These calculated values have been blurred a little, so none is exact.

Method: approximate r2SCAN; property: ΔE relative to the closest pair (lowest found, q = -1, d = 4.64 Å); structure: C on O's site next to F on O's site in monoclinic ZrO2 (P21/c); value: 0.29 eV.
For the Ec(Te) - Ec(FeGa3) of P3121 Te(10-10) on P42/mnm FeGa3(101), approximate r2SCAN+rVV10 with HSE06 band edges yields about -0.42 eV.
Property: Schottky barrier to the conduction band; system: a PdCoO2(01-12) [R-3m] contact to SrN6(011) [Fddd] (remark: this method failed a lab check: a barrier's change between two metals on one substrate); approximate r2SCAN+rVV10 with HSE06 band edges value: 2.16 eV.
Here the Ev(InSb) - Ev(GeAsSe) for F-43m InSb(110) on Pnna GeAsSe(001) is given by approximate r2SCAN+rVV10 with HSE06 band edges as 1.50 eV.
For reference, the approximate r2SCAN+rVV10 with HSE06 band edges Ec(GaS) - Ec(In2Se3-oct) for a GaS/In2Se3-oct van der Waals heterostructure is about 1.61 eV.
